Machine-learning estimates for real and hypothetical materials (not calculations).

ML-r²SCAN run on Hf2Tc2P2O5 (space group C2) (remark: without LO-TO splitting) finished: top zone-centre optical mode = 752 cm^-1
an ML model of a dielectric-dependent hybrid + spin-orbit coupling run on β-Al0.75In0.5Ga0.75O3/β-Ga2O3, pseudomorphic on β-Ga2O3(010) (remark: this method failed a lab check) finished: Ev(β-Al0.75In0.5Ga0.75O3) - Ev(β-Ga2O3) = 0.06 eV
ML-r2SCAN+rVV10 run on Cd(0001) coating on Si3N4(0001) (β-silicon nitride structure) (remark: this method failed a lab check) finished: work of interfacial separation per unit area = 0.79 J/m2
ML-r²SCAN run on LaNiMoSb (space group #160) finished: predicted VBM–CBM gap = 0.00 eV
ML-r²SCAN run on Ba24MnSn7O40 (space group #119), (112) facet finished: surface energy per unit area = 0.82 J/m2
ML-r²SCAN run on V dissolved in Pd at 500 K finished: free energy of grain boundary segregation = -0.10 eV
ML-r2SCAN+rVV10 with HSE06 band edges run on Cu3VS4(110) [P-43m] on CuAlSe2(101) [I-42d] finished: Ev(Cu3VS4) - Ev(CuAlSe2) = 0.01 eV
an ML model of a dielectric-dependent hybrid + spin-orbit coupling run on PbSnO3/KNbO3, pseudomorphic on Ba0.5Sr0.5Hf0.75Ti0.25O3(001) (remark: this method failed a lab check) finished: Ev(PbSnO3) - Ev(KNbO3) = 0.23 eV
ML-r²SCAN run on ScAs3C (space group #221), (110) facet finished: work function Φ = 4.47 eV
ML-r2SCAN+rVV10 run on Ba6Sb5Pt2Au2 (space group P-6m2) finished: shear modulus G = 25.0 GPa
ML-r²SCAN run on Os3Al/a-HfO2 (remark: a learned potential made the glass; this method failed a lab check) finished: effective work function (EWF) = 4.05 eV
ML-RPBE run on Y3As2S (space group #164), (10-12) facet finished: OH adsorption energy (RPBE) = -1.02 eV
ML-r²SCAN run on crystalline ReHf on amorphous Al2O3 with 4.5 O/nm² between them (remark: a learned potential made the glass; this method failed a lab check) finished: effective work function (EWF) = 3.72 eV
ML-r²SCAN run on AgTiPO5 (space group #12) finished: heat of formation = -2.37 eV per atom
ML-GGA-PBEsol run on Co4Ge3As (space group #2) finished: bulk modulus K = 176 GPa
ML-r2SCAN+rVV10 run on La5Sb4Br (space group Immm) (remark: without LO-TO splitting) finished: top zone-centre optical mode = 152 cm^-1
ML-HSE run on K2Cu(SeO4)2 (space group P-1) finished: predicted VBM–CBM gap = 4.20 eV
ML-r²SCAN run on Al (space group #217), single indium impurity atom finished: solution energy relative to the elemental solute = 0.70 eV
ML-r²SCAN run on CoNi2 (space group #166) finished: predicted VBM–CBM gap = 0.00 eV
ML-r2SCAN and r2SCAN+rVV10 run on Cd3BeO4 (space group #51) finished: optical permittivity ε_opt = 4.80
an ML model of a dielectric-dependent hybrid + spin-orbit coupling run on KTaO3/LaAl0.25Sc0.75O3 on AgTaO3(001) (remark: this method failed a lab check) finished: Ec(LaAl0.25Sc0.75O3) - Ec(KTaO3) = 2.74 eV
ML-r²SCAN run on LiYMg4 (space group #65), (201) facet finished: work function Φ = 3.53 eV
ML-r²SCAN run on La4N2Te2S (space group #12), (010) facet, from the bulk band edges finished: valence band maximum below the vacuum level = 3.71 eV
ML-r²SCAN run on Cs3GdV2O8 (space group #4) (remark: without LO-TO splitting) finished: top zone-centre optical mode = 914 cm^-1
ML-r²SCAN run on MgGa3SnP5 (space group #20) finished: r2SCAN-calculated ε_inf = 9.1
ML-r²SCAN run on Sr5Mg4In (space group P4/mmm) finished: intraband plasma frequency = 4.11 eV
ML-DD-RSH-CAM run on Lu2B4O9 (space group #5), Mo-on-B substitution (MoB) (remark: further charges may be stable) finished: (+1/0) thermodynamic transition level above the valence band edge = 4.84 eV
ML-r²SCAN run on amorphous SiO2–HfO2 dielectric stack incorporating a layer of Sn–W–O with cation fractions of 50% Sn and 50% W (remark: a learned potential made the glass; this method failed a lab check; the HfO2 is largely crystalline) finished: Vt shift = -0.218 V
ML-r²SCAN run on Sc6NiAg3Ir2 (space group Im-3) finished: shear modulus G = 40.4 GPa
ML-r2SCAN+U run on Fe3InW2O12 (space group #2) finished: predicted VBM–CBM gap = 2.45 eV
ML-r2SCAN+rVV10 run on P63/mmc MoSe2(0001) on Pnma Ni2SiO4(100) (remark: this method failed a lab check) finished: interface separation energy = 0.55 J/m2
ML-r²SCAN run on SrRh2Se4 (space group #11) finished: mean κ_lat at 300 K with no phonon–isotope scattering (r2SCAN phonon BTE) = 3.5 W/mK